Within ML-r²SCAN, CsTlZnSiTe4 (C2/c) is found to have a direction-averaged phonon thermal conductivity of the isotopically pure crystal at 300 K from the Boltzmann transport equation with r2SCAN of 0.240 W/m·K.
Within ML-r²SCAN, ordered Mg2.5Zn0.5Sb2 (Pm) is found to have a direction-averaged phonon thermal conductivity of the isotopically pure crystal at 300 K from the Boltzmann transport equation with r2SCAN of 0.89 W/m·K.
Na2Pd(SO4)2 (P-1) (temperature: 300) was studied in ML-r²SCAN, where its direction-averaged phonon thermal conductivity of the isotopically pure crystal at 300 K from the Boltzmann transport equation with r2SCAN equals 1.60 W/m·K.
Within ML-r²SCAN, SrLa4Hf2CdO12 (P3m1) (temp. 300 K) is found to have a lattice contribution to thermal conductivity in the isotopically pure limit of 2.48 W/m·K.
Within ML-r2SCAN+rVV10, BaRaAgBi (F-43m) (at 300 K) is found to have a lattice contribution to thermal conductivity in the isotopically pure limit of 0.78 W/m·K.
AsInO3 (Pnma) (temp. 300 K) was studied in ML-r²SCAN, where its lattice contribution to thermal conductivity in the isotopically pure limit equals 6.2 W/m·K.
MgBe4Sn2As4P4 (I4/mmm) (temp. 300 K) was studied in ML-r²SCAN, where its lattice contribution to thermal conductivity in the isotopically pure limit equals 9.0 W/m·K.
Within ML-r²SCAN, BaLi4V8CdO24 (Ibam) (at 300 K) is found to have a lattice contribution to thermal conductivity in the isotopically pure limit of 1.47 W/m·K.